Surrogate-model predictions

With estimated r2SCAN+rVV10, we obtain for BiVO4(010) [C2/c] with a Nb5B6(010) [Cmmm] overlayer (remark: this method failed a lab check: work of separation) a work of separation of 2.51 J/m².
Calculations on Fm-3m SrTe(100) on I41/a CaZnF4(001) with estimated r2SCAN+rVV10 yield a work of separation of 0.68 J/m².
With estimated r2SCAN+rVV10, we obtain for Na3OCl(110) [Pm-3m] with a MoSi2(001) [I4/mmm] overlayer (remark: this method failed a lab check: work of separation) a work of separation of 0.65 J/m².
Calculations on Fd-3m ZrMo2(100) on Pm-3m Cu3Au(110) with estimated r2SCAN+rVV10 yield a work of separation of 3.87 J/m².